## Ag2SiS3(10-1) (P2_1/c)/CaF2(111) (Fm-3m) heterointerface
ML-r2SCAN+rVV10 with HSE06 band edges results
CBM of Ag2SiS3 relative to CaF2: -2.95 eV

## SnS2(0001) (P-3m1)/SrAgP(0001) (P6_3/mmc) heterointerface
ML-r2SCAN+rVV10 with HSE06 band edges results
CBM of SnS2 relative to SrAgP: -0.53 eV

## Pnma Sb2Se3(100) on Pnma YScO3(100)
ML-r2SCAN+rVV10 with HSE06 band edges results
CBM of Sb2Se3 relative to YScO3: -3.04 eV

## I41/amd In2S3(001) on I4mm BaSrTi2O6(100) [perovskite (110)]
ML-r2SCAN+rVV10 with HSE06 band edges results
CBM of In2S3 relative to BaSrTi2O6: -0.30 eV

## AlSb(110) (F-43m)/AlSb(100) (F-43m) heterointerface
ML-r2SCAN+rVV10 with HSE06 band edges results
CBM of the film relative to the substrate: -0.06 eV

## LiBr(100) (Fm-3m)/LuN(100) (Fm-3m) heterointerface, lattice match 2
ML-r2SCAN+rVV10 with HSE06 band edges results
CBM of LiBr relative to LuN: 2.41 eV

## AlGaN2(100) (Pmc2_1) [wurtzite (11-20)]/Ca2ZnN2(001) (I4/mmm) heterointerface
ML-r2SCAN+rVV10 with HSE06 band edges results
CBM of AlGaN2 relative to Ca2ZnN2: 1.88 eV

## AgI(110) (F-43m)/BaTiO3(110) (P4mm) heterointerface, lattice match 3
ML-r2SCAN+rVV10 with HSE06 band edges results
CBM of AgI relative to BaTiO3: 0.52 eV

## PbClF(001) (P4/nmm)/PtS2(0001) (P-3m1) heterointerface
ML-r2SCAN+rVV10 with HSE06 band edges results
CBM of PbClF relative to PtS2: 0.86 eV

## NdRhO3(001) (Pnma)/Te(10-10) (P3_121) heterointerface
ML-r2SCAN+rVV10 with HSE06 band edges results
remark: 4f levels left out
CBM of NdRhO3 relative to Te: 0.73 eV

## Ga2AsP(100) (P-4m2) [zincblende (110)]/InGaSb2(001) (P-4m2) [zincblende (100)] heterointerface
ML-r2SCAN+rVV10 with HSE06 band edges results
CBM of Ga2AsP relative to InGaSb2: 1.00 eV

## CaZn2As2(0001) (P-3m1)/CaAgAs(10-10) (P-62m) heterointerface
ML-r2SCAN+rVV10 with HSE06 band edges results
CBM of CaZn2As2 relative to CaAgAs: 0.64 eV

## Fm-3m BaO(100) on F-43m LiAlGe(110)
ML-r2SCAN+rVV10 with HSE06 band edges results
CBM of BaO relative to LiAlGe: -0.09 eV

## Fm-3m KF(100) on I-42m Cu2CdSnTe4(001)
ML-r2SCAN+rVV10 with HSE06 band edges results
CBM of KF relative to Cu2CdSnTe4: 3.61 eV

## AlN(10-10) (P6_3mc)/Si(110) (Fd-3m) heterointerface, lattice match 4
ML-r2SCAN+rVV10 with HSE06 band edges results
CBM of AlN relative to Si: 1.79 eV

## SrZrO3(100) (Pm-3m)/HfZrO4(001) (P2_1) [ferroelectric hafnia (100)] heterointerface
ML-r2SCAN+rVV10 with HSE06 band edges results
CBM of SrZrO3 relative to HfZrO4: -0.10 eV